Machine-learning estimates, not calculations

ferroelectric orthorhombic HfO2, complex of nitrogen at an oxygen site and interstitial copper
functional: ML-predicted HSE06
defect-pair binding energy for N_O(-1) + Cu_i(+1) → N_O–Cu_i(0): 0.73 eV